# A fitted model's guesses for materials that may not exist (not simulated directly)

| Crystal | Symmetry | System | Method | Remark | Result |
|---|---|---|---|---|---|
| (001) Nd2ZrSe5 surface | Pnma | - | ML-r2SCAN+rVV10 | 4f levels left out | IP 6.0 eV |
| Ni6TiZn | P4/mmm | - | ML-DFT (r2SCAN) | - | B0 204 GPa |
| crystalline TaN on amorphous ZrO2 with 2 O/nm² between them | - | - | ML-DFT (r2SCAN) | a learned potential made the glass | rigid work of separation 2.6 J/m2 |
| (0001) Zr3Au2N2 surface | R-3m | - | ML-DFT (PBEsol) | - | electron work function 4.0 eV |
| Sc2Ti2O5S2 | I4/mmm | - | ML-r2SCANh | - | clamped-ion dielectric permittivity ε(∞) 6.1 |
| junction between In0.25Al0.125Ga0.625As and CdS0.75Se0.125Te0.125 on GaAs(001) | - | - | ML-HSE06 + SOC | this method failed a lab check | valence-band offset (In0.25Al0.125Ga0.625As minus CdS0.75Se0.125Te0.125) 0.8 eV |
| VNa2F4 | P2_1/m | - | ML-r2SCAN+rVV10 | - | electron band mass 0.6 m_0 |
| SbBiO3 bilayer | - | - | ML-r2SCAN+rVV10 | this method failed a lab check | work of separation W_sep 0.40 J/m2 |
| Ta12V9B13C2 | Cmmm | - | ML-DFT (r2SCAN) | - | bare plasma frequency ωpl 3.1 eV |
| Mo3Ir in contact with a-HfO2, with 2 interfacial O atoms per nm² | - | - | ML-DFT (r2SCAN) | a learned potential made the glass; this method failed a lab check | EWF 4.2 eV |
| junction between InAs and Cd0.875Mg0.125S0.6875Se0.3125 on InP(001) | - | - | ML-HSE06 + SOC | this method failed a lab check | valence-band offset (InAs minus Cd0.875Mg0.125S0.6875Se0.3125) 1.4 eV |
| Zn2IBr5 | C2 | - | ML-hybrid DFT (HSE06) | - | predicted band gap Eg 3.1 eV |
| rhombohedral GaF3(01-12)/SiC(110) (F-43m) heterojunction, lattice match 2 | - | - | ML-r2SCAN+rVV10 with HSE06 band edges | - | valence-band offset (GaF3 minus SiC) -5.0 eV |
| Ta6C3N | R3 | neutral N vacancy (VN), N-rich | ML-DFT (PBEsol) | - | defect formation enthalpy ΔHf 2.5 eV |
| BaRuWO6 | P312 | - | ML-DFT (r2SCAN) | without LO-TO splitting | highest-frequency Γ mode without LO–TO splitting 750 1/cm |
| Zn2Ta4Mn | P-1 | - | ML-DFT (r2SCAN) | - | predicted band gap Eg 0.0 eV |
| Sr2LaSbO6 | P21/c | (100) surface, from the bulk band edges | ML-hybrid DFT (HSE06) | - | IP 6.3 eV |
| SrTh6Sn2Bi9 | Immm | - | ML-r2SCAN+rVV10 | - | rigidity modulus 32 GPa |
| CeScSi | I4/mmm | - | ML-DFT (r2SCAN) | - | bare plasma frequency ωpl 1.8 eV |
| S in Ni at 450 K | - | - | ML-DFT (r2SCAN) | - | free energy of solute segregation to grain boundaries -1.3 eV |
| glassy SiB:H (19 at.% Si, 46 at.% B and 35 at.% H, density 2.069 g/cm³) | - | - | ML-r2SCAN+rVV10 | a learned potential made the glass | Young's modulus 130 GPa |
| (111) Sr6CoRh2O9F3 surface | P-1 | from the bulk band edges | ML-hybrid DFT (HSE06) | - | IP 3.9 eV |
| glassy SiAsTe (atomic ratio Si:As:Te = 9:17:74) | - | - | an ML model of a learned potential | - | density ρ 5.3 g/cm^3 |
| Ag | - | dilute-limit Mo incorporation | ML-DFT (r2SCAN) | - | heat of solution with respect to the pure elemental solute 2.6 eV |